At the ML-r2SCAN+rVV10 level, Fr2Hg3Se4 (space group Ibam) shows a predicted smallest direct gap of 1.8 eV. At the ML-HSE06 hybrid DFT level, KSnSb (space group P63mc) shows a predicted smallest direct gap of 0.8 eV. According to ML-HSE06 hybrid DFT, PbCd2S3 (space group P-3m1) has a predicted smallest direct gap of 1.8 eV. According to ML-HSE06 hybrid DFT, C14H20Br2NiO8S2 (space group P-1) has a predicted smallest direct gap of 4.0 eV. At the ML-HSE06 hybrid DFT level, Ba3Hf3Ge2OsN10 (space group P21/m) shows a predicted smallest direct gap of 1.6 eV. At the ML-r2SCAN meta-GGA level, CsMgBe6AsP4 (space group P-1) shows a predicted smallest direct gap of 1.4 eV. According to ML-r2SCAN meta-GGA, BeHgSn2Sb4 (space group I-4) has a predicted smallest direct gap of 0.2 eV. According to ML-r2SCAN meta-GGA, BaYF5 (space group C2/c) has a predicted smallest direct gap of 8.0 eV. At the ML-HSE06 hybrid DFT level, PtAuTeO6 (space group C2/c) shows a predicted smallest direct gap of 1.6 eV. According to ML-HSE06 hybrid DFT, Tl3MoF6 (space group Fm-3m) has a predicted smallest direct gap of 2.5 eV. According to ML-r2SCAN meta-GGA, SrBiF5 (space group C2/c) has a predicted smallest direct gap of 5.0 eV. According to ML-HSE06 hybrid DFT, NiHfPO6 (space group P42nm) has a predicted smallest direct gap of 1.4 eV. At the ML-r2SCAN+rVV10 level, Si3TeO5 (space group P31m) shows a predicted smallest direct gap of 3.4 eV. At the ML-HSE06 hybrid DFT level, NaSbS2 (space group C2/c) shows a predicted smallest direct gap of 1.5 eV. At the ML-HSE06 hybrid DFT level, RbAcTeS (space group R3m) shows a predicted smallest direct gap of 3.0 eV. At the ML-HSE06 hybrid DFT level, Hf2ZrZn3S9O36 (space group P21) shows a predicted smallest direct gap of 6.0 eV. At the ML-HSE06 hybrid DFT level, C12H16Br2O2 (space group P21/c) shows a predicted smallest direct gap of 4.3 eV. According to ML-r2SCAN+rVV10, Ba3Na3V3Si6Se4S20 (space group P-1) has a predicted smallest direct gap of 1.0 eV. According to ML-HSE06 hybrid DFT, BaBiF5 (space group C2/c) has a predicted smallest direct gap of 6.0 eV. According to ML-r2SCAN+rVV10, HgCd4Ga2Se8 (space group P2) has a predicted smallest direct gap of 1.1 eV. According to ML-r2SCAN+U+rVV10, MnInCl6 (space group C2) has a predicted smallest direct gap of 0.7 eV. According to ML-HSE06 hybrid DFT, Cu3Ra(OH)6Cl2 (space group P21) has a predicted smallest direct gap of 4.0 eV. According to ML-r2SCAN meta-GGA, KNdP4O12 (space group P21) (remark: 4f levels left out) has a predicted smallest direct gap of 6.4 eV. According to ML-r2SCAN+rVV10, Rb2GeCl6 (space group Fm-3m) has a predicted smallest direct gap of 2.3 eV. According to ML-HSE06 hybrid DFT, Lu3PdGe2Sb3O18 (space group P312) has a predicted smallest direct gap of 4.0 eV. According to ML-r2SCAN+U, CrS2PO8 (space group C2/m) has a predicted smallest direct gap of 2.9 eV. According to ML-HSE06 hybrid DFT, Fr4SeCl2 (space group Cmmm) has a predicted smallest direct gap of 2.0 eV. According to ML-HSE06 hybrid DFT, RbY(NH2)4 (space group I41/amd) has a predicted smallest direct gap of 4.1 eV. At the ML-r2SCAN+rVV10 level, MnCl2 (space group P-3m1) shows a predicted smallest direct gap of 3.7 eV. According to ML-HSE06 hybrid DFT, KGdMgWO6 (space group P21) has a predicted smallest direct gap of 5.0 eV. According to ML-HSE06 hybrid DFT, Na8CdSb2O10 (space group P-1) has a predicted smallest direct gap of 3.5 eV. According to ML-HSE06+D3, B(NO2)(NO3)4 (space group P21/c) has a predicted smallest direct gap of 4.8 eV.